| formula | theory | remark | valence band offset (first layer relative to the second layer) [eV] |
|---|---|---|---|
| Sr0.5Pb0.5GeO3/SrHf0.5Ti0.5O3 on NaNbO3(001) | an ML model of a dielectric-dependent hybrid + SOC | this method failed a lab check | 0.90 |
| β-Al1.25Ga0.75O3/β-Al1.5In0.5O3 on β-Al1.5Ga0.5O3(010) | an ML model of a dielectric-dependent hybrid + SOC | this method failed a lab check | 0.13 |
| Sr0.5Pb0.5TiO3/La0.5Bi0.5Al0.25Sc0.75O3 on BaHf0.25Ti0.75O3(001) | an ML model of a dielectric-dependent hybrid + SOC | this method failed a lab check | 0.21 |
| KNbO₃/Sr₀.₅Ba₀.₅TiO₃ heterojunction grown on SrHfSe₃(001) | an ML model of a dielectric-dependent hybrid + SOC | this method failed a lab check | -0.19 |
| Ba₀.₅Sr₀.₅Hf₀.₅Sn₀.₅O₃/YLuO₃ heterojunction grown on BaSn₀.₅Ti₀.₅O₃(001) | an ML model of a dielectric-dependent hybrid + SOC | this method failed a lab check | -1.01 |
| La₀.₅Bi₀.₅Ga₀.₇₅In₀.₂₅O₃/BiGaO₃ heterojunction grown on NaTaO₃(001) | an ML model of a dielectric-dependent hybrid + SOC | this method failed a lab check | -0.27 |
| β-Al0.75In0.5Ga0.75O3/β-In0.25Ga1.75O3 on β-Al1.5In0.5O3(001) | an ML model of a dielectric-dependent hybrid + SOC | this method failed a lab check | 0.08 |
| β-Ga₀.₇₅Al₁.₂₅O₃/β-Al₀.₇₅In₀.₅Ga₀.₇₅O₃ heterojunction grown on β-In₀.₂₅Ga₁.₇₅O₃(001) | an ML model of a dielectric-dependent hybrid + SOC | this method failed a lab check | -0.23 |
| β-Ga₂O₃/β-Ga₀.₅Al₁.₅O₃ heterojunction grown on β-Al₀.₂₅In₀.₂₅Ga₁.₅O₃(010) | an ML model of a dielectric-dependent hybrid + SOC | this method failed a lab check | 0.15 |
| SrZrO₃/Sr₀.₅Ca₀.₅Zr₀.₅Hf₀.₅O₃ heterojunction grown on PbTiO₃(001) | an ML model of a dielectric-dependent hybrid + SOC | this method failed a lab check | 0.02 |
| β-Ga₀.₇₅Al₁.₂₅O₃/β-Ga₀.₅Al₁.₅O₃ heterojunction grown on β-Al₀.₇₅Ga₁.₂₅O₃(010) | an ML model of a dielectric-dependent hybrid + SOC | this method failed a lab check | 0.07 |
| SrTi₀.₂₅Hf₀.₇₅O₃/KTaO₃ heterojunction grown on K₀.₅Na₀.₅TaO₃(001) | an ML model of a dielectric-dependent hybrid + SOC | this method failed a lab check | -0.03 |
| KNbO₃/AgTaO₃ heterojunction grown on KTa₀.₇₅Nb₀.₂₅O₃(001) | an ML model of a dielectric-dependent hybrid + SOC | this method failed a lab check | -0.44 |
| PbHf0.25Ti0.75O3/Ba0.5Pb0.5Zr0.5Ge0.5O3 on KNbO3(001) | an ML model of a dielectric-dependent hybrid + SOC | this method failed a lab check | 0.40 |
| β-In0.25Ga1.75O3/β-Al1.25In0.25Ga0.5O3 on β-Al0.75Ga1.25O3(001) | an ML model of a dielectric-dependent hybrid + SOC | this method failed a lab check | 0.25 |
| BaTiO3/La0.5Y0.5ScO3 on PrScO3(001) | an ML model of a dielectric-dependent hybrid + SOC | this method failed a lab check | 0.36 |